{"formula": "KMgLuH6", "sg": "P-6m2", "xc": "ML-r²SCAN+rVV10", "D_calc [g cm⁻³]": 3.74}